Learned estimates of DFT results for materials that may not exist:

| crystal | symmetry | system | theory | remark | result |
|---|---|---|---|---|---|
| YInSe3 | R3m, #160 | N substitutional on Se | ML-r2SCAN with HSE06 band edges | further charges may be stable | transition level ε(1−/0) measured from the VBM 0.23 eV |
| Na2HfTeO5 | Amm2, #38 | - | ML-DFT-r2SCAN | - | lattice contribution to the thermal conductivity at room temperature (directional average, single isotope per element, r2SCAN + BTE) 2.45 W/(m K) |
| K2NaAlAs2 | P2_1/c, #14 | - | ML-DFT-r2SCAN | - | static dielectric constant 11.2 |
| film of Ru3Al on a-HfSiO4 | - | - | ML-DFT-r2SCAN | a learned potential made the glass; this method failed a lab check | metal gate effective work function 4.48 eV |